Properties predicted by machine learning for possibly hypothetical materials.

According to ML-r²SCAN, Cu2IrO6Pd (I4/m) has a predicted VBM–CBM gap of 0.00 eV.